tetragonal LaIrSb [I4$_{1}$md], (310) surface | ML-r2SCAN meta-GGA | specific surface energy: 1.00 J/m2
Mo(110) on SiC(10−10) (4H structure) | ML-r2SCAN+rVV10 with HSE06 band edges | barrier height Φ$_{Bn}$: 1.56 eV
BiSc$_{0.25}$Ga$_{0.75}$O$_{3}$/AgNbO$_{3}$, pseudomorphic on LaYO$_{3}$(001) | an ML model of a dielectric-dependent hybrid + spin-orbit coupling (remark: this method failed a lab check) | VBO (BiGa$_{0.75}$Sc$_{0.25}$O$_{3}$ relative to AgNbO$_{3}$): -0.03 eV
Ti(0001) contact to α-In$_{2}$Se$_{3}$ monolayer (octahedral In down) | ML-r2SCAN+rVV10 | unrelaxed work of separation W$_{sep}$: 6.54 J/m2
TiAl(101) on Li2O(111) (antifluorite structure) | ML-r2SCAN+rVV10 (remark: this method failed a lab check) | W$_{sep}$: 0.53 J/m2
cubic Y$_{9}$ThTi$_{6}$N$_{16}$ [Im$\bar{3}$m] | ML-r2SCAN meta-GGA | E$_{f}$: -1.79 eV atom⁻¹
Y(0001) contact to ZrSe$_{3}$ monolayer | ML-r2SCAN+rVV10 with HSE06 band edges (remark: this method failed a lab check) | barrier height Φ$_{Bn}$: 0.08 eV
a-Ga$_{3}$Ge$_{8}$Se$_{89}$ | ML-r2SCAN+D3 (remark: a learned potential made the glass) | predicted E$_{g}$ excluding tail states: 1.61 eV
triclinic KNaPaSbO$_{6}$ [P$\bar{1}$] | ML-r2SCAN meta-GGA | bulk modulus: 99 GPa
Ni$_{2}$B(112)/Ta(110) interface | ML-r2SCAN+rVV10 (remark: this method failed a lab check) | W$_{sep}$: 5.02 J/m2
KGdGe2O6 [C2/c] | ML-HSE06 hybrid DFT | clamped-ion dielectric permittivity ε(∞): 3.01
monoclinic LaK$_{8}$Sb$_{2}$ [C2/m] | ML-r2SCAN meta-GGA | E$_{f}$: -0.36 eV atom⁻¹